Machine-learning estimates, not calculations

* Be(0001)/In2O3(0001) (corundum structure): ML-predicted r2SCAN+rVV10 (remark: this method failed a lab check: a work of adhesion's change between two substrates) interfacial work of separation 1.43 J/m^2
* tetragonal CoGa3(001) grown on cubic ScPt3(100): ML-predicted r2SCAN+rVV10 interfacial work of separation 4.15 J/m^2
* Pb(111)/N-terminated Ta2N(11−21) (ε-Fe2N type): ML-predicted r2SCAN+rVV10 (remark: this method has passed no lab check, and failed one on pairs that react) interfacial work of separation 0.93 J/m^2
* 4H SiC(0001)A grown on trigonal MgCl2(0001): ML-predicted r2SCAN+rVV10 interfacial work of separation 0.23 J/m^2
* Pnma SrZnO2(001) on P212121 BaSiO3(001): ML-predicted r2SCAN+rVV10 interfacial work of separation 1.33 J/m^2
* cubic Sc3InN(100) grown on CsCl-type TiRe(110): ML-predicted r2SCAN+rVV10 interfacial work of separation 3.62 J/m^2
* orthorhombic RuSb2(110) grown on rhombohedral InBO3(10-14): ML-predicted r2SCAN+rVV10 interfacial work of separation 0.52 J/m^2
* 1T-PtTe2(0001) grown on tetragonal Sn(110): ML-predicted r2SCAN+rVV10 interfacial work of separation 0.63 J/m^2
* orthorhombic RbO(011) grown on orthorhombic CdP2(100): ML-predicted r2SCAN+rVV10 interfacial work of separation 0.36 J/m^2
* NaCl-type LiI(110) grown on cuprite Cu2O(111): ML-predicted r2SCAN+rVV10 interfacial work of separation 0.87 J/m^2
* cubic La(111) grown on rhombohedral YOF(01-12): ML-predicted r2SCAN+rVV10 (remark: this method failed a lab check: work of separation) interfacial work of separation 1.44 J/m^2
* orthorhombic CaSO4(100) grown on rhombohedral Ge4As2Te7(0001): ML-predicted r2SCAN+rVV10 interfacial work of separation 0.24 J/m^2
* hexagonal Sr(0001) grown on hexagonal Cr2AlC(10-10): ML-predicted r2SCAN+rVV10 interfacial work of separation 1.58 J/m^2
* L12-ordered CuAu3(100) grown on orthorhombic Ca2SnO4(010): ML-predicted r2SCAN+rVV10 (remark: this method failed a lab check: work of separation) interfacial work of separation 1.53 J/m^2
* Y(0001)/Y-terminated YB2(0001) (aluminium diboride type): ML-predicted r2SCAN+rVV10 (remark: this method has passed no lab check, and failed one on pairs that react) interfacial work of separation 1.92 J/m^2
* Bi(0001)/VN(001) (rock salt type): ML-predicted r2SCAN+rVV10 (remark: this method has passed no lab check, and failed one on pairs that react) interfacial work of separation 0.73 J/m^2